Surrogate-model predictions

Q: What does ML-predicted r2SCAN+rVV10 give for the indium(101)/lanthanum oxyselenide (0001) interface (remark: this method failed a lab check: work of separation)?
A: The work of separation is 0.61 J/m².

Q: What does ML-predicted r2SCAN+rVV10 give for the titanium disilicide (111) (Fddd)/NbIr(101) interface?
A: The work of separation is 3.85 J/m².

Task: estimate the ML-predicted r2SCAN+rVV10 result for the YNiBi(110)/Ca₃PN(110) interface.
Answer: work of separation 1.31 J/m²

Q: What does ML-predicted r2SCAN+rVV10 give for Fd-3m LaNi2(111) on Im-3m W(100)?
A: The work of separation is 3.49 J/m².

Task: estimate the ML-predicted r2SCAN+rVV10 result for the molybdenum phosphide (0001)/niobium pentoxide (100) interface (remark: this method failed a lab check: work of separation).
Answer: work of separation 2.58 J/m²

Task: estimate the ML-predicted r2SCAN+rVV10 result for the neodymium disulfide (010)/orthorhombic perovskite barium titanate (100) interface.
Answer: work of separation 1.1 J/m²

Task: estimate the ML-predicted r2SCAN+rVV10 result for the zinc(0001)/Sr-terminated strontium zirconate (010) interface (remark: this method failed a lab check: a work of adhesion's change between two substrates).
Answer: work of separation 0.92 J/m²

Task: estimate the ML-predicted r2SCAN+rVV10 result for the vanadium phosphide (101̄0)/titanium carbide (100) interface.
Answer: work of separation 2.59 J/m²